Machine-learning estimates, not calculations

Crystal & Space group & System & Method & Result \\
\hline
baddeleyite-type hafnium oxide & - & N_i-Se_O complex & surrogate HSE06 hybrid DFT & E_bind ((Se_O-N_i)^•• formed from Se_O^× + N_i^••, energy cost of separating the pair) 0.59 eV \\
cubic aluminum arsenide & - & S_As-La_Al complex & surrogate HSE06 hybrid DFT & E_bind (neutral defects, energy cost of separating the pair) 0.49 eV \\
ordered Hf0.5Zr0.5O2 & Pc & Ta_Hf-B_Zr complex, modeled as an ordered alloy & ML-estimated HSE06 hybrid DFT & E_bind ((B_Zr-Ta_Hf)^× formed from B_Zr′ + Ta_Hf^•, energy cost of separating the pair) 0.53 eV \\
cubic scandium oxide & - & Hf_Sc-As_Sc complex & ML-estimated HSE06 hybrid DFT & E_bind ((As_Sc-Hf_Sc)′′′ formed from As_Sc′′ + Hf_Sc′, energy cost of separating the pair) 0.94 eV \\
CaF2 (calcium fluoride) & Fm-3m & Zr_Ca-F_Ca complex & ML-predicted HSE06 hybrid DFT & E_bind ((F_Ca-Zr_Ca)′′′′ formed from F_Ca′′′′ + Zr_Ca^×, energy cost of separating the pair) 2.3 eV \\
wurtzite zinc oxide & - & F_O-Ca_Zn complex & estimated HSE06 hybrid DFT & E_bind (neutral defects, energy cost of separating the pair) 0.21 eV \\
zincblende gallium arsenide & F-43m & Na_i-N_As complex & ML-estimated HSE06 hybrid DFT & E_bind ((N_As-Na_i)^• formed from N_As^× + Na_i^•, energy cost of separating the pair) -0.13 eV \\
2H-tungsten diselenide & - & C_i-Ca_W complex & ML-HSE06 hybrid DFT & E_bind (neutral defects, energy cost of separating the pair) 3.12 eV \\